Output of a DFT surrogate for real and hypothetical materials:

| Crystal | Functional | Interface dipole potential [eV] |
|---|---|---|
| Ta(100)/SrMg2N2(0001) | ML-r2SCAN+rVV10 | 2.25 |
| SrMoO4(001)/CuBS2(103) | ML-r2SCAN+rVV10 | -1.03 |
| SnTe(111)/SnSe(100) [Pnma] | ML-r2SCAN+rVV10 | 0.17 |
| Nb(100)/BaHI(001) | ML-r2SCAN+rVV10 | 0.45 |
| R-3c AlF3(10-14) on P21/c ZrO2(11-1) | ML-r2SCAN+rVV10 | 2.42 |
| Lu(10-10)/trigonal Si3N4(10-10) | ML-r2SCAN+rVV10 | -0.72 |
| cubic ZnS(111)B/NiCl2(0001) | ML-r2SCAN+rVV10 | 0.57 |
| CdBr2(0001) [4H polytype]/PtS(101) | ML-r2SCAN+rVV10 | -0.52 |
| SiB3(100)/CaF2(111) | ML-r2SCAN+rVV10 | 2.00 |
| Cu(110)/KYS2(10-14), lattice match 2 | ML-r2SCAN+rVV10 | 1.64 |
| LiH(100)/KNbO3(100), lattice match 2 | ML-r2SCAN+rVV10 | 1.58 |
| PtSn2(111)/SrAl4O7(100) | ML-r2SCAN+rVV10 | 1.25 |
| ZrSiO4(110)/PtF4(010) | ML-r2SCAN+rVV10 | -2.23 |
| AlInN2(100) [wurtzite (11-20)]/cubic ZrO2(110) | ML-r2SCAN+rVV10 | 1.48 |
| TaSb2(20-1)/hexagonal CdSe(10-10) | ML-r2SCAN+rVV10 | -0.16 |
| ferroelectric orthorhombic HfO2(110)/Xe(110) | ML-r2SCAN+rVV10 | 0.55 |